Calculated results with some random noise added

approximate HSE06 run on HfZrO4 in Pc, single Al atom replacing Hf and Y at a site normally held by Zr side by side, an ordered alloy (remark: the host may rearrange around Al_Hf–Y_Zr(0)) finished: transition level above valence band (0/-2) = 1.68 eV
approximate HSE06 run on monoclinic HfO2, C on O's site next to interstitial F (remark: C_O–F_i(+4) can rearrange into a lower defect; C_O–F_i(+3) can rearrange into a lower defect; C_O–F_i can rearrange into a lower defect) finished: ε(+4/+3) above the valence band maximum = 2.13 eV